Machine-learning estimates, not calculations

According to surrogate HSE06, interstitial Mn next to interstitial N in monoclinic HfO2 (space group P21/c) (remark: shallow levels aren't counted) has a (2+/+) CTL above the VBM of 2.34 eV.